formula; space group; functional; vibrational free energy (50 K) [meV/atom]
monoclinic AuBaS3Sc; P21/m; ML-r2SCAN; 31.1
monoclinic S3Si2Te2Y; P2/c; ML-r2SCAN+rVV10; 40.3
CuAuSe; Pnma; ML-r2SCAN; 20.1
Sr3(SeO3)2Cl2; I213; ML-r2SCAN; 50.8
tetragonal Al4BaO12Sb2; I4/m; ML-r2SCAN; 81.7
hexagonal BeGeTeZr2; P-6m2; ML-r2SCAN+rVV10; 42.6
orthorhombic Mn3Rb2Te4; Ibam; ML-r2SCAN+rVV10; 18.1
monoclinic B2BaCsO6; C2/c; ML-r2SCAN; 82.1